1. PtCoO2(11-20)/NbSb2(001): ML-r2SCAN+rVV10 (remark: this method failed a lab check) work of separation (WoS) 3.11 J m-2
2. KLaO2(0001)/monoclinic Ga2O3(100): ML-r2SCAN+rVV10 (remark: this method failed a lab check) work of separation (WoS) 0.30 J m-2